Estimated by a model fitted to DFT

P63/mmc MoSe2(0001) on a F-43m BP(111)B substrate by ML-estimated r2SCAN+rVV10 -> work of separation 0.41 J/m²
Pm-3m HoMg(100) on P63/mmc Be(0001) by ML-estimated r2SCAN+rVV10 -> work of separation 2.65 J/m²
I4/mcm Ta2Ni(110) on a Fm-3m Li2Se(111) substrate by ML-estimated r2SCAN+rVV10 (remark: this method failed a lab check: work of separation) -> work of separation 1.43 J/m²
Fm-3m NiSi2(110) on Pm-3m ScRh3(110) by ML-estimated r2SCAN+rVV10 -> work of separation 4.36 J/m²
P-3m1 Ag2BaS2(0001) on I4/mmm Sm2O2Te(103) by ML-estimated r2SCAN+rVV10 -> work of separation 0.82 J/m²
P42/mnm RuO2(101) on a P-3m1 SrMg2As2(10-11) substrate by ML-estimated r2SCAN+rVV10 (remark: this method failed a lab check: work of separation) -> work of separation 1.24 J/m²
P4/mmm NbRu(101) on a P-6m2 TaN(10-10) substrate by ML-estimated r2SCAN+rVV10 -> work of separation 3.38 J/m²
Pbcn FeAl3Si2(100) on a Cmcm CaTi2O4(001) substrate by ML-estimated r2SCAN+rVV10 -> work of separation 2.22 J/m²
R32 Ni3Se2(10-11) on a F-43m GaAs(100) substrate by ML-estimated r2SCAN+rVV10 (remark: this method failed a lab check: work of separation) -> work of separation 0.7 J/m²
P63mc ZnS(10-10) on a P42/nmc ZrO2(101) substrate by ML-estimated r2SCAN+rVV10 -> work of separation 1 J/m²
Fd-3m ZnAl2O4(110) on a P31c Ge3N4(10-10) substrate by ML-estimated r2SCAN+rVV10 -> work of separation 2.93 J/m²
I41/amd Sn(100) on a Pm-3m MgAu(110) substrate by ML-estimated r2SCAN+rVV10 -> work of separation 1.3 J/m²
Pmmn Cu3Al(001) on a P4/nmm WO3(001) substrate by ML-estimated r2SCAN+rVV10 (remark: this method failed a lab check: work of separation) -> work of separation 1.13 J/m²
Pnnm FeSe2(001) on a Pbam Ca2SnO4(010) substrate by ML-estimated r2SCAN+rVV10 -> work of separation 1.27 J/m²
P63/mmc Hf2S(0001) on an I4/mcm TiSb2(101) substrate by ML-estimated r2SCAN+rVV10 -> work of separation 3.06 J/m²
I4/m Nb5Se4(110) on an I-43d Y2C3(110) substrate by ML-estimated r2SCAN+rVV10 -> work of separation 1.76 J/m²
Pm-3m MgAu(100) on a Fm-3m LaTe(100) substrate by ML-estimated r2SCAN+rVV10 -> work of separation 1.64 J/m²
Pa-3 SrN2O6(110) on a F-43m HfPdSn(110) substrate by ML-estimated r2SCAN+rVV10 -> work of separation 1.83 J/m²
Fm-3m Mg2Si(110) on a Pnma LaGaO3(100) substrate by ML-estimated r2SCAN+rVV10 -> work of separation 1.64 J/m²
F-43m BP(110) on a Pnma SrTa2O6(100) substrate by ML-estimated r2SCAN+rVV10 -> work of separation 1.21 J/m²
P21/m MoTe2(001) on a Fm-3m ScN(100) substrate by ML-estimated r2SCAN+rVV10 (remark: this method failed a lab check: work of separation) -> work of separation 0.68 J/m²
Pm-3m RuAl(100) on a P4/mmm NbRu(111) substrate by ML-estimated r2SCAN+rVV10 -> work of separation 6.34 J/m²
P6/mmm BaAg5(0001) on a R-3c NaNO3(0001) substrate by ML-estimated r2SCAN+rVV10 (remark: this method failed a lab check: work of separation) -> work of separation 0.67 J/m²
P-3m1 Ba3MgNb2O9(10-12) on a Pm-3m KZnF3(110) substrate by ML-estimated r2SCAN+rVV10 -> work of separation 2.21 J/m²